1:2 ordered perovskite barium magnesium tantalate (01-12) surface, from the bulk band edges by ML-DFT (r2SCAN) -> ionization energy 5.8 eV
Ca(PF6)F in P-1, (01-1) surface, from the bulk band edges by ML-DFT (r2SCAN) -> ionization energy 9.7 eV
MnLi2O3 (100) surface in C2/m, monoclinic, from the bulk band edges by ML-hybrid DFT (HSE06) -> ionization energy 6.5 eV
calciotantite (Ta4CaO11), (11-22) surface, from the bulk band edges by ML-hybrid DFT (HSE06) -> ionization energy 8.3 eV
VMnO4 (11-3) surface in C2/m, monoclinic, from the bulk band edges by ML-r2SCAN+U -> ionization energy 6.8 eV
OsAsS (001) surface in P2_1/c, monoclinic, from the bulk band edges by ML-hybrid DFT (HSE06) -> ionization energy 5.6 eV
Pb2CrO5 in C2/m, (110) surface, from the bulk band edges by ML-hybrid DFT (HSE06) -> ionization energy 6.0 eV
zinc metatitanate (ZnTiO3) in R3c, rhombohedral, (11-20) surface, from the bulk band edges by ML-hybrid DFT (HSE06) -> ionization energy 8.0 eV
Mn2Ca5N6 (001) surface in C2/c, monoclinic, from the bulk band edges by ML-hybrid DFT (HSE06) -> ionization energy 3.6 eV
CsBeAsO4 in Pna21, (110) surface, from the bulk band edges by ML-hybrid DFT (HSE06) -> ionization energy 7.3 eV
Ac3Ag3As4 in I-43d, (332) surface, from the bulk band edges by ML-r2SCAN+rVV10 -> ionization energy 4.0 eV
InLu3O6 (21-34) surface in R-3, rhombohedral, from the bulk band edges by ML-DFT (r2SCAN) -> ionization energy 5.6 eV